Estimated by a model fitted to DFT

Calcium replacing hafnium paired with fluorine in an interstitial position in ferroelectric orthorhombic hafnia was studied in estimated HSE06, where its binding energy (> 0 is attractive) for n-type limit, EF = Ec equals 0.23 eV. Within estimated HSE06, As on C's site next to Sb on C's site in 4H-SiC in P63mc is found to have a binding energy (> 0 is attractive) for (As_C-Sb_C)[+] formed from As_C[+] + Sb_C[+] + e⁻ of -0.54 eV. Within ML-predicted HSE06, Nb on Zn's site next to S on O's site in wurtzite ZnO in P63mc is found to have a binding energy (> 0 is attractive) for p-type limit, EF = Ev of -0.27 eV. Zirconium replacing titanium paired with chlorine in an interstitial position in anatase titania was studied in estimated HSE06, where its binding energy (> 0 is attractive) for neutral defects equals 0.08 eV. Strontium replacing indium paired with hydrogen in an interstitial position in cubic indium(III) oxide was studied in ML-HSE06, where its binding energy (> 0 is attractive) for neutral defects equals 2.69 eV. Nitrogen replacing oxygen paired with carbon in an interstitial position in beta-gallium(III) oxide was studied in ML-estimated HSE06, where its binding energy (> 0 is attractive) for (N_O-C_i)[−] formed from N_O[−] + C_i[0] equals 0.66 eV. Interstitial Co next to interstitial Mn in BN in F-43m was studied in ML-HSE06, where its binding energy (> 0 is attractive) for (Co_i-Mn_i)[+] formed from Co_i[+] + Mn_i[0] equals 1.08 eV. Aluminum replacing gallium paired with hafnium replacing gallium in alpha-gallium(III) nitride was studied in estimated HSE06, where its binding energy (> 0 is attractive) for neutral defects equals 0.02 eV.